Estimates for ideal, clean interfaces

tetragonal MnAl(001)/cubic LuMg(111) junction by ML-r²SCAN+rVV10 => separation work 3 J/m²
hexagonal Pd₂Ge(101̄0)/orthorhombic Zr₃AlN(021) junction by ML-r²SCAN+rVV10 => separation work 3.8 J/m²
orthorhombic PbZrO₃(001)/tetragonal AlInAs₂(001) [zincblende (100)] junction by ML-r²SCAN+rVV10 => separation work 1.1 J/m²
P63/mmc Mo2GaC(0001) on P63/mcm Nb5N6(10-10) by ML-r²SCAN+rVV10 => separation work 4.5 J/m²
orthorhombic Fe₃Al₂Si₄(021)/rhombohedral InSe(0001) junction by ML-r²SCAN+rVV10 (remark: this method failed a lab check: work of separation) => separation work 0.7 J/m²
CsCl-type LiTl(110)/cubic Ta₃Al₂C(110) junction by ML-r²SCAN+rVV10 => separation work 2.2 J/m²
orthorhombic FeP₂(001)/pyroxene-type BiGaO₃(001) junction by ML-r²SCAN+rVV10 => separation work 1.4 J/m²
monoclinic CuAl(001)/bcc Cr(100) junction by ML-r²SCAN+rVV10 => separation work 3.4 J/m²
monoclinic LuNbO₄(010)/α-CdP₂(010) junction by ML-r²SCAN+rVV10 => separation work 0.5 J/m²
rhombohedral LiPb(101̄1)/monoclinic ZnV₂O₆(201) junction by ML-r²SCAN+rVV10 (remark: this method failed a lab check: work of separation) => separation work 2 J/m²
hexagonal Tc(0001)/trirutile ZnSb₂O₆(100) junction by ML-r²SCAN+rVV10 (remark: this method failed a lab check: work of separation) => separation work 3.1 J/m²
orthorhombic V₃B₄(112)/tetragonal Hf₂Ge(101) junction by ML-r²SCAN+rVV10 => separation work 4 J/m²
Li(110) coating on WSi₂(110) by ML-r²SCAN+rVV10 (remark: this method has passed no lab check, and failed one on pairs that react) => ideal work of separation (W_sep) 2 J/m²
L12 ThRh₃(111)/rhombohedral Bi₂Te₃(0001) junction by ML-r²SCAN+rVV10 (remark: this method failed a lab check: work of separation) => separation work 1.8 J/m²
AgMg(110) coating on N-terminated Ta₂N(1̄21̄1) by ML-r²SCAN+rVV10 (remark: this method has passed no lab check, and failed one on pairs that react) => ideal work of separation (W_sep) 2 J/m²
Fm-3m ScS(100) on I-42d SiO2(100) by ML-r²SCAN+rVV10 (remark: this method failed a lab check: work of separation) => separation work 1.9 J/m²
cubic SrHg(111)/β′-TaRu(101) junction by ML-r²SCAN+rVV10 => separation work 2.2 J/m²
anti-ThCr2Si2-type Gd₂BiO₂(103)/cubic YMg(110) junction by ML-r²SCAN+rVV10 => separation work 1.8 J/m²
tetragonal PdHg(110)/bcc Mo(100) junction by ML-r²SCAN+rVV10 => separation work 3.1 J/m²
cubic TaC(100)/cubic Pd₃Sn(110) junction by ML-r²SCAN+rVV10 => separation work 2.6 J/m²
β′-NbRu(101)/cubic MgAg(100) junction by ML-r²SCAN+rVV10 => separation work 2.7 J/m²
cubic Rb₂S(110)/zircon-type HfSiO₄(101) junction by ML-r²SCAN+rVV10 => separation work 1.2 J/m²
La(001) on Al-ended Ti2AlC(0001) (211 MAX structure) by ML-r²SCAN+rVV10 (remark: this method has passed no lab check, and failed one on pairs that react) => ideal work of separation (W_sep) 2 J/m²
I4/mcm Ni2B(101) on P4/nmm Ba2OTe(001) by ML-r²SCAN+rVV10 (remark: this method failed a lab check: work of separation) => separation work 1 J/m²
cubic LuS(100)/ε-Cu₁₅Si₄(110) junction by ML-r²SCAN+rVV10 => separation work 2 J/m²
P63/mmc Ta2AlC(0001) on Pnma PbCl2(101) by ML-r²SCAN+rVV10 (remark: this method failed a lab check: work of separation) => separation work 1.7 J/m²
orthorhombic HfSi₂(021)/orthorhombic FeP₂(010) junction by ML-r²SCAN+rVV10 (remark: this method failed a lab check: work of separation) => separation work 2.3 J/m²
CuPd(110) coating on TiAl-terminated Ti₃AlC(001) by ML-r²SCAN+rVV10 (remark: this method has passed no lab check, and failed one on pairs that react) => ideal work of separation (W_sep) 3.8 J/m²
α-W(100)/tetragonal Ti₄O₅(101) junction by ML-r²SCAN+rVV10 => separation work 4.7 J/m²
cubic NbO(100)/cubic CoSi(100) junction by ML-r²SCAN+rVV10 => separation work 4.3 J/m²
NaCl-type ThGe(100)/hexagonal YCu₅(0001) junction by ML-r²SCAN+rVV10 => separation work 2.4 J/m²
tetragonal RbN₃(101)/hexagonal AlN(101̄0) junction by ML-r²SCAN+rVV10 => separation work 0.9 J/m²